# Approximate values from a learned model for possibly hypothetical materials

Compound & Space group & Functional & Result \\
\hline
Sc$_4$AsN$_2$ & No. 63 & ML-r2SCAN & minimum plasma frequency 1.8 eV \\
InGa$_3$N$_4$(010) [wurtzite (11-20)]/GeSi(001) [Pnma], lattice match 2 & - & ML-r2SCAN+rVV10 & minimum interfacial distance 1.8 Å \\
Ir$_2$Sc$_5$Sb & No. 140 & ML-r2SCAN & elastic constant C$_{13}$ 74 GPa \\
SnRh$_4$Fe & No. 47 & ML-r2SCAN & elastic constant C$_{11}$ 316 GPa \\
OsGd$_2$ & No. 11 & ML-r2SCAN+rVV10 & ferromagnetic stabilization energy relative to the lowest competing magnetic order 0 meV per magnetic atom \\
Nb$_6$Sc$_{12}$Lu$_2$Si$_9$O$_{48}$ & No. 8 & ML-r2SCAN & cohesive energy E$_c$ including the spin-orbit interaction 6.8 eV per atom \\
HfCaRb$_2$S$_4$ & No. 10 & ML-r2SCAN+rVV10 & electron effective mass for density of states calculations 0.9 m_e \\
CsErLi$_2$Cl$_6$ & No. 5 & ML-r2SCAN, of the electrons alone, at long wavelengths & double refraction 0.02 \\